Machine-learning estimates, not calculations

Calculations on the Ni3S2 (01-12) (R32)/GaAs (110) (F-43m) interface with estimated r2SCAN+rVV10 (remark: this method failed a lab check: work of separation) yield a work of separation of 1.58 J/m².
With estimated r2SCAN+rVV10, we obtain for Pm-3m PdCu3(110) on I4/mmm In(001) a work of separation of 2.74 J/m².
Calculations on the NaCl (100) (Fm-3m)/MgMoN2 (10-12) (P63/mmc) interface with estimated r2SCAN+rVV10 yield a work of separation of 0.37 J/m².
Calculations on the YScO3 (001) (Pnma)/KLuS2 (10-14) (R-3m) interface with estimated r2SCAN+rVV10 yield a work of separation of 1.01 J/m².
With estimated r2SCAN+rVV10, we obtain for the LaCd (110) (Pm-3m)/ErMg (110) (Pm-3m) interface a work of separation of 2.07 J/m².
With estimated r2SCAN+rVV10, we obtain for P4/mmm MnAl(001) on Fddd TiSi2(111) a work of separation of 3.34 J/m².
Calculations on a W (110)/rutile-structured MgF2 (101) stack with estimated r2SCAN+rVV10 (remark: this method failed a lab check: a work of adhesion's change between two substrates) yield a work of separation of 0.78 J/m².
With estimated r2SCAN+rVV10, we obtain for Pm-3m LaPd3(110) on Pm-3m Ti3AlC(110) a work of separation of 4.78 J/m².
Calculations on Pm-3m AuZn(100) on F-43m BP(100) with estimated r2SCAN+rVV10 (remark: this method failed a lab check: work of separation) yield a work of separation of 2.2 J/m².
Calculations on F-43m CuI(110) on P-3m1 Ba3MgNb2O9(10-12) with estimated r2SCAN+rVV10 yield a work of separation of 0.55 J/m².
Calculations on the V2C (110) (Pbcn)/HfO2 (110) (Fm-3m) interface with estimated r2SCAN+rVV10 (remark: this method failed a lab check: work of separation) yield a work of separation of 3.47 J/m².
Calculations on the TiSe (10-10) (P63/mmc)/V2C (110) (Pbcn) interface with estimated r2SCAN+rVV10 yield a work of separation of 3.1 J/m².